Surrogate-model predictions

formula	method	remark	work of separation [J/m2]
Fm-3m TiN(100) on I4/mmm Rb2CaH4(001)	ML-predicted r2SCAN+rVV10	this method failed a lab check: work of separation	0.4
TiRu(110)/aluminum diboride (10-12) stack	ML-predicted r2SCAN+rVV10	-	4.21
palladium thiophosphate (0001)/rhombohedral indium monoselenide (0001) stack	ML-predicted r2SCAN+rVV10	-	0.13
gold(111)/FeNi(100) stack	ML-predicted r2SCAN+rVV10	-	3.36
sodium tetrafluoroaluminate (010)/thallium fluoride (100) stack	ML-predicted r2SCAN+rVV10	-	0.2
Zr5Ge3(10-10)/Ba3SnO(110) stack	ML-predicted r2SCAN+rVV10	-	1.44
Nb3Te(110)/copper germanium telluride (010) stack	ML-predicted r2SCAN+rVV10	-	2.69
Nb3B2(111)/aluminum(110) stack	ML-predicted r2SCAN+rVV10	-	3.57